Task: estimate the ML-HSE06 + spin-orbit coupling result for Hg0.0625Cd0.9375S/ZnS0.25Te0.75 on Zn0.125Cd0.875Se(001) (remark: this method failed a lab check).
Answer: valence-band offset (Hg<sub>0.0625</sub>Cd<sub>0.9375</sub>S minus ZnS<sub>0.25</sub>Te<sub>0.75</sub>) -1.09 eV

Task: estimate the ML-HSE06 + spin-orbit coupling result for the interface of Al<sub>0.125</sub>Ga<sub>0.875</sub>As<sub>0.625</sub>P<sub>0.375</sub> with AlAs grown on Al<sub>0.6875</sub>Ga<sub>0.3125</sub>P(001) (remark: this method failed a lab check).
Answer: valence-band offset (Al<sub>0.125</sub>Ga<sub>0.875</sub>As<sub>0.625</sub>P<sub>0.375</sub> minus AlAs) 0.30 eV

Task: estimate the ML-HSE06 + spin-orbit coupling result for Si/In0.0625Al0.4375Ga0.5P0.75Sb0.25 on Sn(001) (remark: this method failed a lab check).
Answer: valence-band offset (Si minus In<sub>0.0625</sub>Al<sub>0.4375</sub>Ga<sub>0.5</sub>P<sub>0.75</sub>Sb<sub>0.25</sub>) 0.10 eV

Q: What does ML-HSE06 + spin-orbit coupling give for Cd0.4375Mg0.5625Se/MgSe on InP(001) (remark: this method failed a lab check)?
A: The valence-band offset (Cd<sub>0.4375</sub>Mg<sub>0.5625</sub>Se minus MgSe) is 0.46 eV.

Task: estimate the ML-HSE06 + spin-orbit coupling result for the interface of InAs with MgSeTe (Te content 6.25%) grown on In<sub>0.375</sub>Al<sub>0.625</sub>As(001) (remark: this method failed a lab check).
Answer: valence-band offset (InAs minus MgSe<sub>0.9375</sub>Te<sub>0.0625</sub>) 1.61 eV

Q: What does ML-HSE06 + spin-orbit coupling give for the interface of CdSSe (Se content 68.75%) with In<sub>0.6875</sub>Al<sub>0.3125</sub>Sb<sub>0.125</sub>P<sub>0.875</sub> grown on InAs(001) (remark: this method failed a lab check)?
A: The valence-band offset (CdS<sub>0.3125</sub>Se<sub>0.6875</sub> minus In<sub>0.6875</sub>Al<sub>0.3125</sub>Sb<sub>0.125</sub>P<sub>0.875</sub>) is -0.75 eV.

Q: What does ML-HSE06 + spin-orbit coupling give for the interface of CdTe with Cd<sub>0.875</sub>Mg<sub>0.125</sub>Se<sub>0.375</sub>Te<sub>0.625</sub> grown on CdTe(001) (remark: this method failed a lab check)?
A: The valence-band offset (CdTe minus Cd<sub>0.875</sub>Mg<sub>0.125</sub>Se<sub>0.375</sub>Te<sub>0.625</sub>) is 0.17 eV.

Q: What does ML-HSE06 + spin-orbit coupling give for the interface of InAs with In<sub>0.1875</sub>Ga<sub>0.8125</sub>As<sub>0.8125</sub>P<sub>0.1875</sub> grown on InP(001) (remark: this method failed a lab check)?
A: The valence-band offset (InAs minus In<sub>0.1875</sub>Ga<sub>0.8125</sub>As<sub>0.8125</sub>P<sub>0.1875</sub>) is 0.07 eV.

Q: What does ML-HSE06 + spin-orbit coupling give for the interface of InGaP (In content 62.5%) with GaAsP (P content 75%) grown on GaP(001) (remark: this method failed a lab check)?
A: The valence-band offset (In<sub>0.625</sub>Ga<sub>0.375</sub>P minus GaAs<sub>0.25</sub>P<sub>0.75</sub>) is 0.07 eV.

Task: estimate the ML-HSE06 + spin-orbit coupling result for the interface of ZnS<sub>0.5625</sub>Se<sub>0.125</sub>Te<sub>0.3125</sub> with GaP grown on GaAs(001) (remark: this method failed a lab check).
Answer: valence-band offset (ZnS<sub>0.5625</sub>Se<sub>0.125</sub>Te<sub>0.3125</sub> minus GaP) -0.22 eV

Q: What does ML-HSE06 + spin-orbit coupling give for the interface of AlGaAs (Al content 93.75%) with In<sub>0.3125</sub>Al<sub>0.6875</sub>As<sub>0.875</sub>P<sub>0.125</sub> grown on GaAs(001) (remark: this method failed a lab check)?
A: The valence-band offset (Al<sub>0.9375</sub>Ga<sub>0.0625</sub>As minus In<sub>0.3125</sub>Al<sub>0.6875</sub>As<sub>0.875</sub>P<sub>0.125</sub>) is -0.22 eV.

Task: estimate the ML-HSE06 + spin-orbit coupling result for the interface of ZnCdSe (Zn content 68.75%) with Zn<sub>0.5625</sub>Mg<sub>0.4375</sub>S<sub>0.3125</sub>Se<sub>0.5</sub>Te<sub>0.1875</sub> grown on GaAs(001) (remark: this method failed a lab check).
Answer: valence-band offset (Zn<sub>0.6875</sub>Cd<sub>0.3125</sub>Se minus Zn<sub>0.5625</sub>Mg<sub>0.4375</sub>S<sub>0.3125</sub>Se<sub>0.5</sub>Te<sub>0.1875</sub>) 0.06 eV

Q: What does ML-HSE06 + spin-orbit coupling give for the interface of AlAs with Al<sub>0.25</sub>Ga<sub>0.75</sub>As<sub>0.25</sub>Sb<sub>0.75</sub> grown on InP(001) (remark: this method failed a lab check)?
A: The valence-band offset (AlAs minus Al<sub>0.25</sub>Ga<sub>0.75</sub>As<sub>0.25</sub>Sb<sub>0.75</sub>) is -0.99 eV.

Q: What does ML-HSE06 + spin-orbit coupling give for the interface of HgCdSe (Hg content 37.5%) with Cd<sub>0.4375</sub>Mg<sub>0.5625</sub>Se<sub>0.75</sub>Te<sub>0.25</sub> grown on ZnTe(001) (remark: this method failed a lab check)?
A: The valence-band offset (Hg<sub>0.375</sub>Cd<sub>0.625</sub>Se minus Cd<sub>0.4375</sub>Mg<sub>0.5625</sub>Se<sub>0.75</sub>Te<sub>0.25</sub>) is 0.21 eV.

Task: estimate the ML-HSE06 + spin-orbit coupling result for the interface of InAlP (In content 75%) with InGaAs (In content 37.5%) grown on InP(001) (remark: this method failed a lab check).
Answer: valence-band offset (In<sub>0.75</sub>Al<sub>0.25</sub>P minus In<sub>0.375</sub>Ga<sub>0.625</sub>As) -0.53 eV

Task: estimate the ML-HSE06 + spin-orbit coupling result for the interface of Hg<sub>0.25</sub>Mg<sub>0.75</sub>S<sub>0.375</sub>Se<sub>0.3125</sub>Te<sub>0.3125</sub> with CdSSe (Se content 81.25%) grown on GaSb(001) (remark: this method failed a lab check).
Answer: valence-band offset (Hg<sub>0.25</sub>Mg<sub>0.75</sub>S<sub>0.375</sub>Se<sub>0.3125</sub>Te<sub>0.3125</sub> minus CdS<sub>0.1875</sub>Se<sub>0.8125</sub>) 0.11 eV

Task: estimate the ML-HSE06 + spin-orbit coupling result for the interface of In<sub>0.125</sub>Al<sub>0.0625</sub>Ga<sub>0.8125</sub>As<sub>0.125</sub>Sb<sub>0.875</sub> with Al<sub>0.9375</sub>Ga<sub>0.0625</sub>As<sub>0.1875</sub>Sb<sub>0.8125</sub> grown on In<sub>0.3125</sub>Ga<sub>0.6875</sub>Sb(001) (remark: this method failed a lab check).
Answer: valence-band offset (In<sub>0.125</sub>Al<sub>0.0625</sub>Ga<sub>0.8125</sub>As<sub>0.125</sub>Sb<sub>0.875</sub> minus Al<sub>0.9375</sub>Ga<sub>0.0625</sub>As<sub>0.1875</sub>Sb<sub>0.8125</sub>) 0.40 eV

Q: What does ML-HSE06 + spin-orbit coupling give for the interface of GaAs with Zn<sub>0.375</sub>Cd<sub>0.625</sub>S<sub>0.625</sub>Se<sub>0.375</sub> grown on Ge(110) (remark: this method failed a lab check)?
A: The valence-band offset (GaAs minus Zn<sub>0.375</sub>Cd<sub>0.625</sub>S<sub>0.625</sub>Se<sub>0.375</sub>) is 1.13 eV.

Q: What does ML-HSE06 + spin-orbit coupling give for In0.6875Ga0.3125As/AlSb on AlSb(001) (remark: this method failed a lab check)?
A: The valence-band offset (In<sub>0.6875</sub>Ga<sub>0.3125</sub>As minus AlSb) is 0.01 eV.

Q: What does ML-HSE06 + spin-orbit coupling give for GaAs0.9375Sb0.0625/Al0.75Ga0.25As0.125P0.875 on InP(110) (remark: this method failed a lab check)?
A: The valence-band offset (GaAs<sub>0.9375</sub>Sb<sub>0.0625</sub> minus Al<sub>0.75</sub>Ga<sub>0.25</sub>As<sub>0.125</sub>P<sub>0.875</sub>) is 0.66 eV.

Task: estimate the ML-HSE06 + spin-orbit coupling result for the interface of InGaAs (In content 37.5%) with InAs<sub>0.375</sub>P<sub>0.1875</sub>Sb<sub>0.4375</sub> grown on Zn<sub>0.5</sub>Cd<sub>0.5</sub>Se(001) (remark: this method failed a lab check).
Answer: valence-band offset (In<sub>0.375</sub>Ga<sub>0.625</sub>As minus InAs<sub>0.375</sub>P<sub>0.1875</sub>Sb<sub>0.4375</sub>) -0.58 eV

Q: What does ML-HSE06 + spin-orbit coupling give for the interface of SiGe (Ge content 37.5%) with SiGe (Ge content 18.75%) grown on Si<sub>0.25</sub>Ge<sub>0.75</sub>(001) (remark: this method failed a lab check)?
A: The valence-band offset (Si<sub>0.625</sub>Ge<sub>0.375</sub> minus Si<sub>0.8125</sub>Ge<sub>0.1875</sub>) is 0.09 eV.

Task: estimate the ML-HSE06 + spin-orbit coupling result for the interface of In<sub>0.3125</sub>Ga<sub>0.6875</sub>As<sub>0.8125</sub>Sb<sub>0.1875</sub> with In<sub>0.375</sub>Al<sub>0.625</sub>As<sub>0.75</sub>P<sub>0.25</sub> grown on Zn<sub>0.375</sub>Cd<sub>0.625</sub>Se(001) (remark: this method failed a lab check).
Answer: valence-band offset (In<sub>0.3125</sub>Ga<sub>0.6875</sub>As<sub>0.8125</sub>Sb<sub>0.1875</sub> minus In<sub>0.375</sub>Al<sub>0.625</sub>As<sub>0.75</sub>P<sub>0.25</sub>) 0.55 eV

Q: What does ML-HSE06 + spin-orbit coupling give for the interface of SiGe (Ge content 25%) with SiGe (Ge content 37.5%) grown on InP(001) (remark: this method failed a lab check)?
A: The valence-band offset (Si<sub>0.75</sub>Ge<sub>0.25</sub> minus Si<sub>0.625</sub>Ge<sub>0.375</sub>) is -0.06 eV.

Q: What does ML-HSE06 + spin-orbit coupling give for the interface of InAlP (In content 62.5%) with Ge grown on Si<sub>0.5</sub>Ge<sub>0.5</sub>(001) (remark: this method failed a lab check)?
A: The valence-band offset (In<sub>0.625</sub>Al<sub>0.375</sub>P minus Ge) is -1.14 eV.

Task: estimate the ML-HSE06 + spin-orbit coupling result for CdTe/MgS0.1875Se0.8125 on GaSb(001) (remark: this method failed a lab check).
Answer: valence-band offset (CdTe minus MgS<sub>0.1875</sub>Se<sub>0.8125</sub>) 1.78 eV

Task: estimate the ML-HSE06 + spin-orbit coupling result for the interface of AlGaAs (Al content 12.5%) with In<sub>0.375</sub>Ga<sub>0.625</sub>As<sub>0.625</sub>P<sub>0.375</sub> grown on GaAs(001) (remark: this method failed a lab check).
Answer: valence-band offset (Al<sub>0.125</sub>Ga<sub>0.875</sub>As minus In<sub>0.375</sub>Ga<sub>0.625</sub>As<sub>0.625</sub>P<sub>0.375</sub>) -0.01 eV

Task: estimate the ML-HSE06 + spin-orbit coupling result for the interface of Al<sub>0.5</sub>Ga<sub>0.5</sub>As<sub>0.25</sub>Sb<sub>0.75</sub> with Al<sub>0.8125</sub>Ga<sub>0.1875</sub>As<sub>0.4375</sub>Sb<sub>0.5625</sub> grown on In<sub>0.875</sub>Ga<sub>0.125</sub>As(110) (remark: this method failed a lab check).
Answer: valence-band offset (Al<sub>0.5</sub>Ga<sub>0.5</sub>As<sub>0.25</sub>Sb<sub>0.75</sub> minus Al<sub>0.8125</sub>Ga<sub>0.1875</sub>As<sub>0.4375</sub>Sb<sub>0.5625</sub>) 0.24 eV

Q: What does ML-HSE06 + spin-orbit coupling give for the interface of AlGaSb (Al content 31.25%) with In<sub>0.6875</sub>Al<sub>0.25</sub>Ga<sub>0.0625</sub>P<sub>0.375</sub>Sb<sub>0.625</sub> grown on GaSb(110) (remark: this method failed a lab check)?
A: The valence-band offset (Al<sub>0.3125</sub>Ga<sub>0.6875</sub>Sb minus In<sub>0.6875</sub>Al<sub>0.25</sub>Ga<sub>0.0625</sub>P<sub>0.375</sub>Sb<sub>0.625</sub>) is 0.20 eV.

Q: What does ML-HSE06 + spin-orbit coupling give for the interface of In<sub>0.8125</sub>Ga<sub>0.1875</sub>P<sub>0.625</sub>Sb<sub>0.375</sub> with InAsP (P content 81.25%) grown on In<sub>0.875</sub>Al<sub>0.125</sub>As(001) (remark: this method failed a lab check)?
A: The valence-band offset (In<sub>0.8125</sub>Ga<sub>0.1875</sub>P<sub>0.625</sub>Sb<sub>0.375</sub> minus InAs<sub>0.1875</sub>P<sub>0.8125</sub>) is 0.44 eV.

Q: What does ML-HSE06 + spin-orbit coupling give for Al0.25Ga0.75N/In0.0625Al0.9375N on GaN(10−10) (remark: this method failed a lab check)?
A: The valence-band offset (Al<sub>0.25</sub>Ga<sub>0.75</sub>N minus In<sub>0.0625</sub>Al<sub>0.9375</sub>N) is 0.39 eV.

Task: estimate the ML-HSE06 + spin-orbit coupling result for the interface of In<sub>0.4375</sub>Ga<sub>0.5625</sub>As<sub>0.9375</sub>Sb<sub>0.0625</sub> with InAsSb (Sb content 50%) grown on GaSb(001) (remark: this method failed a lab check).
Answer: valence-band offset (In<sub>0.4375</sub>Ga<sub>0.5625</sub>As<sub>0.9375</sub>Sb<sub>0.0625</sub> minus InAs<sub>0.5</sub>Sb<sub>0.5</sub>) -0.24 eV